{"formula": "Cu1 In1 O8 Te2", "sg": "P1̄", "xc": "ML-DFT (r2SCAN)", "effective mass of the hole polaron [m0]": 8.3}